Throughout this document, values are a machine-learned model's estimates of what the named functional would produce, not calculations or measurements. Some random noise has been added.

In the case of Si-site W next to Si-site Ag in zinc-blende Si0.5Ge0.5 (chemically ordered alloy), the complex binding energy (> 0 is attractive) for neutral pair from neutral constituents from estimated HSE06 hybrid DFT is 0.68 eV.
The estimated r2SCAN meta-GGA segregation energy (energy change on moving the dopant from inside the semiconductor to its most stable interface site) for the Re (hcp)/Si(110) heterointerface hosting a single Ta interstitial (remark: an idealized interface) is about -3.0 eV.
Evaluating the binding energy Eb for neutral pair from neutral constituents (isolated defects minus complex) for the vacancy–O complex (Va_{Ge}–O_{Si}) in zinc blende SiGe (an ordered alloy) with estimated HSE06 hybrid DFT gives about 1.7 eV.
The value we adopt for the estimated HSE06 hybrid DFT interstitial trapping energy (energy before capture minus energy after, neutral charge states throughout) of interstitial Ni trapped by a complex of one vacancy and one Se on adjoining lattice sites in diamond-cubic Ge is 3.1 eV.
As for B on Zn's site next to Ni on Zn's site in zinc-blende ZnTe, the binding energy Eb for neutral pair from neutral constituents (energy released on pairing) with estimated HSE06 hybrid DFT comes out at about 1.0 eV.
Our estimated HSE06 hybrid DFT estimate of the binding energy (neutral defects, energy cost of separating the pair) for a substitutional Bi impurity at the C site paired with a substitutional Pt impurity at the Si site in 4H-SiC is 4.1 eV.
When the Na interstitial paired with the vanadium interstitial in monoclinic Ga2O3 is treated with estimated HSE06 hybrid DFT, the E_b (neutral defects, > 0 is attractive) is about 0.82 eV.
Checked the estimated r2SCAN meta-GGA bulk-to-interface transfer energy (dopant energy at the best interface site minus that in the semiconductor) for Pd on Si(111) with a single Nb interstitial at the interface (remark: an idealized interface) and got -2.2 eV.
The short answer is that the estimated r2SCAN meta-GGA interfacial segregation energy (energy at the preferred interface site, taking the semiconductor interior as zero) for a single N interstitial sitting between the Pt2Sn3 (relaxed from COD 1522860) film and the Si(001) surface (remark: an idealized interface) is about -2.3 eV.
For Re(0001) on ZnO(10-10) with 7.0 F atoms per square nanometre where the two meet (remark: not checked against measurements), estimated r2SCAN meta-GGA gives the work of separation (relaxed, with the impurity staying on whichever surface gives the lower energy) as 0.92 J/m^2.
The relaxed film-substrate work of separation obtained with estimated r²SCAN+rVV10 for the Sn(100)/ZrN(001) boundary decorated with 7.6e14 N atoms per square centimetre (remark: this method has passed no lab check, and failed one on pairs that react) is 1.99 J/m^2.
